ML estimates (not first-principles results).

At the ML-r²SCAN+U and HSE06 level, Ca2FeSbS6 in P21/c shows a birefringence of 0.115.